1. AlGaAs (25% Al)/Al0.875Ga0.125As0.75Sb0.25 heterostructure, (110) orientation, at the in-plane lattice constant of GaAs: ML-HSE06 + spin-orbit coupling (remark: this method failed a lab check) electron barrier from the first layer into the second -0.2 eV
2. BaGe2O4 [P2_12_12_1, #19]: ML-HSE06 electronic permittivity 3.3
3. Ra2Zn3F10 [C2/m], (001) surface: ML-r²SCAN+rVV10 surface energy 0.7 J/m2
4. Lu3La5SbTe7 [P-6m2, #187]: ML-HSE06 estimated band gap 0.0 eV
5. Ta2Co3Zn [P63/mmc], (10-13) surface: ML-r2SCAN surface energy 2.6 J/m2
6. amorphous Sn3Te86Se11: ML-r²SCAN+rVV10 (remark: a learned potential made the glass) formation energy 0.1 eV/atom
7. In0.3125Al0.375Ga0.3125N/In0.25Al0.3125Ga0.4375N heterostructure, (0001) orientation, at the in-plane lattice constant of Al0.0625Ga0.9375N: ML-HSE06 + spin-orbit coupling (remark: this method failed a lab check) hole barrier from the first layer into the second 0.1 eV
8. a-HfSiO4–Pb3Sn interface: ML-r2SCAN (remark: a learned potential made the glass; this method failed a lab check) effective work function 4.3 eV
9. amorphous gallium-germanium-silicon-sulfur (10 at.% Ga, 7 at.% Ge, 8 at.% Si and 75 at.% S): ML-HSE06 (remark: a learned potential made the glass) estimated gap without tail states 2.8 eV
10. cubic C (110)/cubic CaO (100) junction: ML-r²SCAN+rVV10 (remark: this method failed a lab check) work of separation 0.6 J/m²
11. In0.5Al0.0625Ga0.4375As/AlAsP (56.25% P) heterostructure, (001) orientation, at the in-plane lattice constant of In0.3125Ga0.6875As: ML-HSE06 + spin-orbit coupling (remark: this method failed a lab check) electron barrier from the first layer into the second 0.2 eV
12. Zn (0001) on HfO2 (001) (baddeleyite type): ML-r²SCAN+rVV10 with HSE06 band edges electron barrier 1.3 eV
13. TiAl on InAs (110): ML-r2SCAN interface energy 0.4 J/m²
14. FeSbTeO6 [P-31c]: ML-r²SCAN and HSE06 electronic permittivity 5.1
15. AlTi6Mg8 [R-3, #148], neutral Mg vacancy, Mg-rich growth conditions: ML-r2SCAN formation energy 1.2 eV
16. TiZrAcBa2N6 [R3m, #160]: ML-r²SCAN+rVV10 formation energy -1.3 eV/atom
17. amorphous tantalum-molybdenum (63 at.% Ta and 37 at.% Mo): ML-r2SCAN (remark: a learned potential made the glass; the modulus is about 15% above a fully relaxed glass's) Young's modulus 150 GPa
18. amorphous (Ge0.66Hf0.34)O2: ML-r2SCAN (remark: a learned potential made the glass) static dielectric constant 10
19. AlSn3Ir2 [P2/m]: ML-r2SCAN estimated band gap 0.0 eV
20. solid solution of nitrogen in titanium at a temperature of 850 K: ML-r2SCAN free energy of segregation to grain boundaries 0.0 eV
21. PdCuP2O7(20-1) surface [C2, #5]: ML-r2SCAN surface energy 0.8 J/m2
22. Y4SiAg3 [P63/mmc], (20-21) surface: ML-r2SCAN surface energy 1.1 J/m2
23. amorphous Si18.7Y11.7Al8.6O46.9N14: ML-HSE06 (remark: a learned potential made the glass) estimated gap with tail states 4.6 eV
24. MgTe/Hg0.4375Cd0.5Mg0.0625Te heterostructure, (110) orientation, at the in-plane lattice constant of CdTe: ML-HSE06 + spin-orbit coupling (remark: this method failed a lab check) hole barrier from the first layer into the second -0.9 eV
25. TeEuCl4 [I4_1/amd, #141]: ML-r²SCAN, quasi-harmonic to first order mean linear thermal expansion at 300 K by r2SCAN 25 10⁻⁶/K
26. HgBaS2(110) surface [I4/mcm, #140]: ML-r2SCAN ionization energy 4.4 eV
27. amorphous indium-germanium-tellurium-selenium (18 at.% In, 26 at.% Ge, 25 at.% Te and 31 at.% Se): ML-r²SCAN+rVV10 (remark: a learned potential made the glass) Young's modulus 28 GPa
28. SBrP(100) surface [P2_1/c, #14]: ML-r²SCAN+rVV10 ionization energy 6.3 eV
29. SnSi23O48 [C2/m, #12]: ML-r2SCAN (remark: without LO-TO splitting) highest zone-center phonon frequency 1178 cm-1
30. WSnO4 [P-1, #2]: ML-r2SCAN shear modulus 31 GPa
31. InAlSeS [P63mc]: ML-HSE06 estimated band gap 1.7 eV
32. amorphous Sn-Ge-In-O (cation ratio Sn:Ge:In = 65:24:11): ML-r²SCAN+rVV10 (remark: a learned potential made the glass) Young's modulus 111 GPa